The numbers that follow are not calculations or measurements: all are machine-learned estimates of what the specified method would give. Some random noise has been added.

Modelling Sn(100) in contact with CoSi2(111) (fluorite structure) across an interface containing F at 8.2 atoms per nm² (remark: not checked against measurements) with ML-predicted r2SCAN, one finds that the relaxed interfacial work of separation is 0.1 J/m2.
Our ML-predicted HSE06 estimate of the complex binding energy (sum of the two neutral formation energies minus that of the neutral pair) for monolayer WS2 containing substitutional As on the W site and P substituting for S as nearest neighbours is about 1.18 eV.
According to ML-predicted r2SCAN+rVV10, the interfacial work of separation for Cu(111) in contact with In2O3(01-12) (corundum structure) across an interface containing 9.4 N atoms per square nanometre (remark: this method failed a lab check: a work of adhesion's change between two substrates) equals 0.25 J/m2.
Going by ML-predicted HSE06, the binding energy (energy released when two neutral defects form a neutral pair) for the V_O defect directly beside one Zr atom in place of a host In atom in bixbyite In2O3 should be -0.56 eV.
In the case of a vacancy whose nearest neighbours include one Mg and three Se in silicon (remark: all defects neutral), the total vacancy-dopant binding energy from ML-predicted HSE06 is 9.75 eV.
Based on ML-predicted HSE06, the total binding energy (neutral cluster relative to all its separate neutral parts, positive if bound) for a vacancy with two Mg and one Al on neighbouring lattice sites in Si (Fd-3m) is estimated at 4.80 eV.
As for the Al-on-Si substitution at the junction of Ni3B and Si(110) (remark: an idealized interface), the minimum segregation energy (interface minus semiconductor interior, at the most favourable site) with ML-predicted r2SCAN comes out at -1.69 eV.
For the total vacancy-dopant binding energy of a vacant site bordered by one Ge and two Be in substitutional positions in Si (remark: all defects neutral), ML-predicted HSE06 yields about 3.7 eV.
We report the ML-predicted HSE06 binding energy (neutral pair relative to its separate neutral parts, positive if bound) for the Zr-on-Si substitution in the first coordination shell of interstitial Mo in Si (Fd-3m) as 1.60 eV.
System: the nearest-neighbour configuration of a single Al atom replacing Ge and the Nb_i defect in SiGe (F-43m) (remark: all defects neutral); functional: ML-predicted HSE06; defect-pair binding energy: 1.4 eV.
Turning to the defect in Ge made by adding interstitial Au to the Al2V cluster (remark: all defects neutral), the ML-predicted HSE06 stepwise interstitial binding energy amounts to 4.80 eV.
When an extra Cl atom between lattice sites added to a vacant site bordered by three Te in substitutional positions in germanium (remark: all defects neutral) is treated with ML-predicted HSE06, the interstitial trapping energy is about 2.3 eV.
With ML-predicted HSE06, the defect binding energy (pair and separate parts all uncharged, positive means bound) for a complex of C at a site normally held by S and a single Ru interstitial at nearest-neighbour separation in bulk 2H-WS2 is 2.3 eV.
ML-predicted HSE06 | La2O3 containing substitutional Mn on the La site and one Au atom in an interstitial position as nearest neighbours (remark: all defects neutral) | pairwise binding energy | 2.2 eV
Here the segregation energy (best interface site versus semiconductor bulk, negative values favour pile-up) for an interstitial Ti atom at the interface between Gd (hcp) and SiGe(110) (remark: an idealized interface) is given by ML-predicted r2SCAN as -3.8 eV.
For reference, the ML-predicted HSE06 total binding energy (neutral cluster relative to all its separate neutral parts, positive if bound) for a vacancy with two Be and one Sn on neighbouring lattice sites in germanium is 2.0 eV.
